ML-r2SCAN meta-GGA predicts that TlAl3O6 (space group P-1) has a specific heat at constant volume at 298 K of 0.450 J/(g K).
ML-r2SCAN+U predicts that BiNiTaO6 (space group P42nm) has a specific heat at constant volume at 298 K of 0.320 J/(g K).
ML-r2SCAN meta-GGA predicts that BaSrMg2Ge2O8 (space group P3m1) has a specific heat at constant volume at 298 K of 0.493 J/(g K).
ML-r2SCAN meta-GGA predicts that Zr4GeC3 (space group P63/mmc) has a specific heat at constant volume at 298 K of 0.340 J/(g K).
ML-r2SCAN meta-GGA predicts that La2Th2Ni2Pt5 (space group P312) has a specific heat at constant volume at 298 K of 0.148 J/(g K).
ML-r2SCAN meta-GGA gives AgScZrS4 (space group Imma) a specific heat at constant volume at 298 K of 0.426 J/(g K).
ML-r2SCAN+rVV10 gives KNdTe4 (space group P4/nbm) a specific heat at constant volume at 298 K of 0.211 J/(g K).
ML-r2SCAN meta-GGA gives MoSi3 (space group P-6m2) a specific heat at constant volume at 298 K of 0.473 J/(g K).